Estimated by a model fitted to DFT

zircon-type HfSiO4, substitutional Zn on the Hf site next to the C_Hf substitutional defect by ML-predicted HSE06 → defect-pair binding energy for C_Hf(0) + Zn_Hf(-1) → C_Hf–Zn_Hf(-1) 0.89 eV
silicon, interstitial Li next to interstitial Na by ML-predicted HSE06 → binding energy when E_F lies at mid-gap -0.33 eV
monoclinic ZrO2, nearest-neighbor pair of niobium in place of one zirconium atom and substitutional beryllium on the zirconium sublattice by estimated HSE06 → fixed-charge binding energy (q = +2) 0.13 eV
α-Al2O3 (R-3c), N_O substitution beside a Fe_Al substitution by ML-estimated HSE06 → pair binding energy for a Fermi level at the valence band's top -0.77 eV
In0.5Ga0.5As, with In and Ga in alternate (001) planes (the real alloy is mostly random), Zr_Ga-V_Ga complex by estimated HSE06 → binding energy (positive if they attract) (Zr_Ga(+1) + v_Ga(-1) → Zr_Ga–v_Ga(0)) 0.5 eV
HfZrO4 (Pc), Sb_Hf-V_Zr pair, an ordered alloy by ML-predicted HSE06 → binding energy of the complex formed via Sb_Hf(+1) + v_Zr(-1) → Sb_Hf–v_Zr(0) 0.48 eV
wurtzite GaN (P63mc), Ta on Ga's site next to Ti on Ga's site by estimated HSE06 → binding energy (positive if they attract) (Fermi level at the valence band's top) -0.8 eV
zinc-blende InP (F-43m), Cd occupying one In site in the first coordination shell of substitutional Al on the In site by surrogate HSE06 → neutral complex dissociation energy 0.01 eV
β-Ga2O3, B on Ga's site next to Nb on Ga's site by ML-estimated HSE06 → neutral complex dissociation energy 0.24 eV
bulk 2H-WSe2, interstitial lithium beside magnesium replacing a tungsten atom by ML-HSE06 → stabilization energy of the pair in Mg_W(-2) + Li_i(+1) → Mg_W–Li_i(-1) 1.01 eV
zinc-blende GaAs, O on As's site next to Se on As's site by ML-HSE06 → equilibrium binding energy at the valence band's top -0.15 eV
zinc-blende SiGe, C on Ge's site next to interstitial Be, an ordered alloy by ML-estimated HSE06 → energy released by the reaction C_Ge(0) + Be_i(0) → C_Ge–Be_i(0) 0.72 eV
4H-SiC (P63mc), nearest-neighbor pair of a K interstitial and a vacant C site by surrogate HSE06 → equilibrium binding energy at the conduction band's bottom 2.63 eV
bixbyite In2O3 (Ia-3), Cd on In's site next to Hf on In's site by ML-estimated HSE06 → binding energy at E_F = mid-gap 0.52 eV
monoclinic HfO2, Cu interstitial and a single O vacancy on neighbouring sites by ML-predicted HSE06 → binding energy evaluated at the host's own trapped hole's level -1.09 eV
α-quartz SiO2, N_O-Sc_Si complex by ML-estimated HSE06 → binding energy (positive if they attract) (N_O(0) + Sc_Si(0) → N_O–Sc_Si(0)) 1.67 eV